{"compound": "Ta(111)/monolayer PdS2 contact", "method": "ML-r²SCAN+rVV10 with HSE06 band edges", "remark": "this method failed a lab check", "electron barrier [eV]": 1.42}
{"compound": "Ba2PbO4(001) (I4/mmm) on a V2O5(001) (P2_1/m) substrate", "method": "ML-r²SCAN+rVV10 with HSE06 band edges", "valence offset (film less substrate) [eV]": 1.58}
{"compound": "Sr0.5Ca0.5HfO3/BaTi0.75Ge0.25O3 on KNbO3(001)", "method": "an ML model of a dielectric-dependent hybrid + SOC", "remark": "this method failed a lab check", "electron barrier from the first layer into the second [eV]": -2.47}
{"compound": "amorphous Si97Ca3 oxynitride with 28% N", "method": "ML-r²SCAN+rVV10", "remark": "a learned potential made the glass", "Young's modulus [GPa]": 111}